CoCu7 [Fm-3m, #225]
functional: ML-DFT (PBEsol)
intrinsic resistivity at 300 K: 4.5 uOhm cm

CaInZn4Al4Ge4 [P3m1]
functional: ML-r2SCAN meta-GGA
intrinsic resistivity at 300 K: 20 uOhm cm